orthorhombic YNiRh2Ca2 [Imma] by ML-DFT (r2SCAN) => plasma frequency ω_p 3.4 eV
monoclinic Na2ScTePtI10Cl [C2/m] by ML-r2SCAN+rVV10 => effective mass of electrons 1.1 mₑ
SrZnSiO4 [Pnma], Sr and Zn on each other's sites, charge: 0 by ML-DFT (r2SCAN) => formation energy of a close antisite pair 2.1 eV
FeAuTeO6 [P-31c], (10-10) surface by ML-r2SCAN+U => surface energy 1.0 J/m²
cubic GeBi7 [Fm-3m] by ML-DFT (r2SCAN) => formation energy 0.1 eV atom⁻¹
amorphous Fe69Ni21P6Mg4 by ML-DFT (r2SCAN) (remark: a learned potential made the glass) => per-atom formation energy 0.0 eV atom⁻¹
amorphous Sb33Al32Ti17Sr18 oxide by ML-DFT (r2SCAN) (remark: a learned potential made the glass) => estimated electronic band gap taking tail states into account 3.3 eV
Ge(110) contacted by TiCu2Al by ML-r2SCAN with HSE06 band edges (remark: this method failed a lab check) => electron Schottky barrier 0.4 eV
NbNi3 [I4/mmm] by ML-DFT (r2SCAN) => resistivity ρ at 300 K 10 micro-ohm cm
monoclinic NaCu3S2NO4F8 [P21] by ML-DFT (r2SCAN) => modulus of rigidity (G) 18 GPa
orthorhombic SnIF [Pna21] by ML-DFT (r2SCAN) (remark: without LO-TO splitting) => top zone-centre optical mode 329 cm-1
amorphous Si84La16 oxynitride with 12% N by an ML model of a learned potential => specific mass 3.0 g/cc
rhombohedral InGaAs2 [R3m], tin dopant on an arsenic site (SnAs) by ML-r2SCAN with HSE06 band edges (remark: further charges may be stable) => E(-1/0) - E_VBM 0.1 eV
orthorhombic MgZn2P [Cmcm], (010)-oriented surface by ML-DFT (r2SCAN) => surface energy 0.6 J/m²
Cs2GeF6 [P-3m1], at 300 K by ML-DFT (r2SCAN) => isotope-pure lattice thermal conductivity (LTC) 1.0 W/m-K
melt-quenched amorphous Te0.75Se0.14Al0.11 by ML-r2SCAN+rVV10 (remark: a learned potential made the glass) => gravimetric density 5.3 g/cc
CsCu2ICl2 [P21/m] by ML-r2SCAN and r2SCAN+rVV10 => electronic part of the relative permittivity (ε_el) 3.6
cubic ScF3(110) grown on rhombohedral GeSb2Te4(0001) by ML-r2SCAN+rVV10 (remark: this method failed a lab check) => work of separation 0.1 J/m²
SnO2(110) with an AgMg(110) overlayer by ML-r2SCAN+rVV10 (remark: this method failed a lab check) => work of separation 1.9 J/m²
bilayer HfS5 by ML-r2SCAN+rVV10 (remark: this method failed a lab check) => work of separation 0.28 J/m²
monolayer MoSi2N4 on Fe(100) by ML-r2SCAN+rVV10 => rigid work of separation 0.5 J/m²
Lu2FeMnO6 [R3] by ML-r2SCAN+U => modulus of rigidity (G) 73 GPa
In0.3125Ga0.6875As/In0.625Al0.375As on InP(001) by ML-HSE06 with spin–orbit coupling (remark: this method failed a lab check) => conduction band offset (second layer relative to the first layer) 0.3 eV
cubic AlZn [Pm-3m], vacancy-mediated aluminum self-diffusion, path: the easiest by ML-r2SCAN on a learned potential's paths => E_mig 0.6 eV
tetragonal SnNbRhO6 [P42nm] by ML-hybrid DFT (HSE06) => electronic part of the relative permittivity (ε_el) 5.5
bcc Ta, isolated V impurity by ML-DFT (r2SCAN) => solution energy relative to the elemental solute 0.3 eV
rhombohedral Mg2HfSnO6 [R3], (10-14)-oriented surface by ML-r2SCAN+U => surface energy 1.7 J/m²
half-Heusler YNiSb(110)/chalcopyrite AgInTe2(110) stack by ML-r2SCAN+rVV10 with HSE06 band edges => valence band offset (film relative to the substrate) 0.7 eV
La(001) on Ta-ended Ta2N(10−11) (ε-Fe2N structure) by ML-r2SCAN+rVV10 (remark: this method failed a lab check) => work of separation 3.1 J/m²
Al-terminated Ti2AlC(0001) with a Ga(010) overlayer by ML-r2SCAN+rVV10 (remark: this method failed a lab check) => work of separation 2.1 J/m²
tetragonal MoO2(001)/rhombohedral RbTbSe2(0001) interface by ML-r2SCAN+rVV10 with HSE06 band edges (remark: this method failed a lab check; 4f levels left out) => electron Schottky barrier 2.6 eV
anatase-structured TiO2(101) with a Ti(0001) overlayer by ML-r2SCAN+rVV10 (remark: this method failed a lab check) => work of separation 3.0 J/m²